Estimates, from a fitted model

compound | ML-estimated formation enthalpy [eV/atom]
iron monoantimonide -0.08
Nd2Eu (P63/mmc) -0.04
MgBi -0.27
Al4Mg -0.02
Sb6S5 -0.24
KAlH2CO5 -2.06
Gd2Cd3As2P2 -0.84
Pr2Mg -0.11
Cl3MnRb -1.93
ZnSb2 -0.12
FeOY3 -1.28
ScZrN2 -2.08
ClI4Sb -0.31
SrCe0.97Y0.03O2.975 -3.53
Hf0.92Zr0.08Ru -0.89
RbI0.2Br0.8 -1.96